Approximate values from a learned model for possibly hypothetical materials.

Task: estimate the ML-r2SCAN+rVV10 result for two-layer MnBr₂ (remark: this method failed a lab check).
Answer: work of separation W_sep 0.195 J/m²

Task: estimate the ML-r2SCAN+rVV10 result for two-layer Mn₂Ga₂S₅ (remark: this method failed a lab check).
Answer: work of separation W_sep 0.273 J/m²